Neural-network predictions for materials that may not exist.

With ML-r²SCAN+rVV10, we obtain for the (111̄) surface of sodium cadmium chloride (NaCdCl₄) [P2/c, #13] a γ_surf of 0.2 J/m2.